ML estimates for known or invented materials (not simulated directly).

When cubic CdS(111)A on a tetragonal CuAlSe2(110) substrate is calculated with ML-r2SCAN+rVV10, the shortest nearest-neighbour distance across the interface is 2.21 Å.
We ran ML-r2SCAN+rVV10 on orthorhombic BaPd(010) on a cubic NbO(100) substrate and found that its shortest nearest-neighbour distance across the interface is 2.63 Å.
We ran ML-r2SCAN+rVV10 on cubic ScPt3(110) on a spinel MgSc2S4(110) substrate and found that its shortest nearest-neighbour distance across the interface is 2.30 Å.
When tetragonal Ca2ZnN2(001) on a trigonal SnS2(0001) substrate is calculated with ML-r2SCAN+rVV10, the shortest nearest-neighbour distance across the interface is 2.97 Å.
We ran ML-r2SCAN+rVV10 on hexagonal WB2(0001) on a rhombohedral AgInO2(01-12) substrate, coincidence cell 2 and found that its shortest nearest-neighbour distance across the interface is 1.95 Å.
When tetragonal SrS2(112) on a cubic SiGe(110) substrate is calculated with ML-r2SCAN+rVV10, the shortest nearest-neighbour distance across the interface is 2.21 Å.
When hexagonal TaS2(0001) on a cubic LaB6(111) substrate is calculated with ML-r2SCAN+rVV10, the shortest nearest-neighbour distance across the interface is 2.22 Å.
When L12 TmIn3(110) on a cubic BeSe(110) substrate is calculated with ML-r2SCAN+rVV10, the shortest nearest-neighbour distance across the interface is 2.60 Å.
We ran ML-r2SCAN+rVV10 on B1 KF(100) on a hexagonal Ru(10-10) substrate and found that its shortest nearest-neighbour distance across the interface is 2.21 Å.
We ran ML-r2SCAN+rVV10 on cubic ZnTe(110) on a cubic RuTe2(100) substrate and found that its shortest nearest-neighbour distance across the interface is 2.61 Å.
When cubic SrF2(111) on a trigonal Ho2O2Se(0001) substrate is calculated with ML-r2SCAN+rVV10, the shortest nearest-neighbour distance across the interface is 2.31 Å.
When Pnma GeSe(100) on Pnma CaTiO3(001) is calculated with ML-r2SCAN+rVV10, the shortest nearest-neighbour distance across the interface is 1.95 Å.
We ran ML-r2SCAN+rVV10 on orthorhombic MgSiN2(120) on a monoclinic HfZrO4(001) [ferroelectric hafnia (100)] substrate and found that its shortest nearest-neighbour distance across the interface is 1.70 Å.
We ran ML-r2SCAN+rVV10 on calcium ferrite-type SrIn2O4(001) on a rhombohedral CuRhO2(10-14) substrate and found that its shortest nearest-neighbour distance across the interface is 1.97 Å.
We ran ML-r2SCAN+rVV10 on hexagonal Zr(0001) on a monoclinic Li3TaO4(010) substrate and found that its shortest nearest-neighbour distance across the interface is 2.16 Å.
We ran ML-r2SCAN+rVV10 on P-6m2 NbN(10-10) on P-3m1 CaZn2P2(10-11) and found that its shortest nearest-neighbour distance across the interface is 2.12 Å.
We ran ML-r2SCAN+rVV10 on I4/mmm Ba2SnO4(001) on P63mc ZnO(11-20) and found that its shortest nearest-neighbour distance across the interface is 1.98 Å.
When trigonal TiS2(0001) on a B1 MgO(100) substrate is calculated with ML-r2SCAN+rVV10, the shortest nearest-neighbour distance across the interface is 2.93 Å.
We ran ML-r2SCAN+rVV10 on cubic YSe(100) on a pyrochlore La2Sn2O7(100) substrate and found that its shortest nearest-neighbour distance across the interface is 2.01 Å.
We ran ML-r2SCAN+rVV10 on cubic SrN2O6(100) on a rhombohedral NdAlO3(10-14) substrate and found that its shortest nearest-neighbour distance across the interface is 2.15 Å.
We ran ML-r2SCAN+rVV10 on P3121 IrGe4(0001) on I4/mmm Na2HgO2(001), fit 3 and found that its shortest nearest-neighbour distance across the interface is 1.81 Å.
When cubic AlAs(110) on a rhombohedral B6As(10-11) substrate is calculated with ML-r2SCAN+rVV10, the shortest nearest-neighbour distance across the interface is 2.06 Å.
When monoclinic AlNbO4(20-1) on a B1 CdO(100) substrate is calculated with ML-r2SCAN+rVV10, the shortest nearest-neighbour distance across the interface is 1.96 Å.
When cubic BaS(100) on a fcc Cu(100) substrate, coincidence cell 2 is calculated with ML-r2SCAN+rVV10, the shortest nearest-neighbour distance across the interface is 2.41 Å.